formula	theory	remark	formation energy E$_{f}$ [eV atom⁻¹]
a-FeGeSi (atomic ratio Fe:Ge:Si = 51:25:24)	ML-r2SCAN	a learned potential made the glass	0.09
amorphous Al74Si14C7N5 at 2.247 g/cm³	ML-r2SCAN+rVV10	a learned potential made the glass	0.11
amorphous Nb66Ga22Hf12 oxide	ML-r2SCAN+rVV10	a learned potential made the glass	-2.80
a-Al$_{15.9}$Y$_{16.2}$Hf$_{6.6}$O$_{61.3}$	ML-r2SCAN+rVV10	a learned potential made the glass	-3.61
amorphous La75Hf16P9 oxide	ML-r2SCAN+rVV10	a learned potential made the glass	-3.66
a-B$_{27.8}$Ca$_{15.3}$Al$_{3.2}$O$_{37.6}$N$_{16.1}$	ML-r2SCAN+rVV10	a learned potential made the glass	-2.34
a-K$_{34.4}$B$_{19.4}$O$_{46.2}$	ML-r2SCAN+rVV10	a learned potential made the glass	-2.30
amorphous Si80Mg11Ba9 oxynitride with 54% N	ML-r2SCAN+rVV10	a learned potential made the glass	-1.93
a-GaTe (atomic ratio Ga:Te = 15:85)	ML-r2SCAN+rVV10	a learned potential made the glass	-0.03
NiCuZrFe metallic glass (atomic ratio Ni:Cu:Zr:Fe = 55:23:12:10)	ML-r2SCAN	a learned potential made the glass	-0.06
a-GaGeTeSe (atomic ratio Ga:Ge:Te:Se = 26:29:17:28)	ML-r2SCAN+rVV10	a learned potential made the glass	-0.24
a-Hf$_{25}$Al$_{4.4}$Si$_{2.4}$Ta$_{2}$O$_{66.3}$	ML-r2SCAN+rVV10	a learned potential made the glass	-3.57
amorphous As11Ge18Se71	ML-r2SCAN+rVV10	a learned potential made the glass	-0.11
a-Bi$_{15.4}$Ta$_{14.4}$Zr$_{3.7}$O$_{66.5}$	ML-r2SCAN+rVV10	a learned potential made the glass	-2.47
amorphous Mg40Sc33Co18P9 oxide	ML-r2SCAN+rVV10	a learned potential made the glass	-3.05
a-La$_{22.4}$Nb$_{12.6}$O$_{65}$	ML-r2SCAN+rVV10	a learned potential made the glass	-3.47
a-Zn$_{29.9}$Sn$_{13.4}$O$_{56.7}$	ML-r2SCAN+rVV10	a learned potential made the glass	-1.64
a-WTeSe (atomic ratio W:Te:Se = 22:51:27)	ML-r2SCAN+rVV10	a learned potential made the glass	-0.17
AuNiP metallic glass (atomic ratio Au:Ni:P = 49:28:23)	ML-r2SCAN	a learned potential made the glass	-0.09
a-SiTeSe (atomic ratio Si:Te:Se = 9:86:5)	ML-r2SCAN+rVV10	a learned potential made the glass	0.08
a-Nb$_{19.4}$Ta$_{6}$Al$_{4.5}$O$_{70.1}$	ML-r2SCAN+rVV10	a learned potential made the glass	-2.92
a-Zr$_{18.8}$La$_{11.2}$Y$_{6.2}$O$_{63.8}$	ML-r2SCAN+rVV10	a learned potential made the glass	-3.74
a-SiN$_{0.149}$ (mass density 2.580 g cm⁻³)	ML-r2SCAN+rVV10	a learned potential made the glass	0.03
amorphous Zn79In15Na6 oxide	ML-r2SCAN+rVV10	a learned potential made the glass	-1.58